# Machine-learning estimates for materials that may not exist (not calculations)

- Mg8Cd2Te5Se5 (P3121), at 300 K: ML-r2SCAN+rVV10 lattice contribution to thermal conductivity in the isotopically pure limit 2.7 W m⁻¹ K⁻¹